Surrogate-model predictions

crystal & symmetry & system & theory & remark & result \\
\hline
polar orthorhombic HfO2 & - & nearest-neighbor pair of an O vacancy and substitutional Sn on the Hf sublattice & surrogate HSE06 & shallow levels aren't counted & ε(0/-1) referenced to the valence band edge 4.76 eV \\
beta-silicon carbide & - & vanadium substitutional on carbon complexed with an interstitial fluorine atom & surrogate HSE06 & - & binding energy of the complex (vanadium_C⁺¹ + Fᵢ⁻¹ -> (vanadium_C-Fᵢ)⁰, energy cost of separating the pair) 1.39 eV \\
cubic ZnTe & - & one Si atom in place of a host Zn atom in the first coordination shell of substitutional P on the Te site & surrogate HSE06 & - & neutral-state association energy 1.68 eV \\
wurtzite GaN & - & nearest-neighbour pair of Zr occupying one Ga site and a single Sb atom replacing Ga & surrogate HSE06 & - & fixed-charge binding energy (q = +2) -0.46 eV \\
silicon & - & Be on Si's site next to Pt on Si's site & ML-HSE06 & shallow levels aren't counted & -1/-2 level relative to the VBM 1.06 eV \\
zinc-blende InP & F-43m & complex of Li on the In sublattice and one Zn atom in place of a host In atom at nearest-neighbour separation & ML-predicted HSE06 & - & reaction energy gain for Li_In(-1) + Zn_In(-1) → Li_In–Zn_In(-2) -0.11 eV \\
zinc-blende ZnS & - & Sb on Zn's site next to interstitial Cr & ML-HSE06 & shallow levels aren't counted & +2/+1 transition level relative to the CBM (downward) 1.92 eV \\
beta-Ga2O3 & C2/m & substitutional C on the Ga site in the first coordination shell of an extra Ga atom between lattice sites & ML-estimated HSE06 & - & binding energy of the 0 complex 3.3 eV \\